Estimates, from a fitted model

For each compound: ML-estimated microhardness [GPa]; ML-estimated formation enthalpy [eV per atom]; ML-estimated total thermal conductivity [W m⁻¹ K⁻¹]; ML-estimated melting point T_m [K]
AlAu2: 2.8 -0.34 37.1 1101
PdCoAs: 2.4 -0.35 12.3 1230
Nb0.476Cr0.476B2: 24 -0.59 45.4 2664
YGe2: 3.2 -0.66 14.3 1400
Nb1.1Mn1.9: 7.7 -0.15 7.6 1755
PtCoCr: 3.0 -0.14 21.6 1709
Fe3TbC: 6.9 -0.24 6.4 1672
TaMo2S4: 5.5 -0.94 3.53 1617
Zr0.07Hf0.93B2: 20 -1.11 109 3572
Os0.13Pt0.87: 1.4 0.05 32.0 1829
Cu5Si3: 7.0 -0.06 58 1065
HfEuRb2Se5: 1.7 -1.62 0.82 1314
orthorhombic CuLaBaS3 (Cmcm): 2.6 -1.97 1.10 1556
CeSiRu3: 7.2 -0.56 10.0 1846
AlTb2N: 5.2 -1.09 17.3 1867
Ga2N: 6.1 -0.28 28.2 1148
WMnVNbTa: 7.3 -0.10 26.9 2026
WKAsO5: 3.2 -2.00 1.63 999
PtNbTaScSN5: 10 -0.97 7.9 1867
Nb9.84Co3.16: 7.7 -0.09 22.1 1848
Sn4Zn9GeC6: 4.4 0.19 8.1 1011
BaGd0.05Er0.95CuSe3: 2.3 -1.78 1.12 1561
Pb5Yb2As3: 1.6 -0.48 10.1 977
Co0.05V0.95B2 (P6/mmm): 25 -0.71 73 2883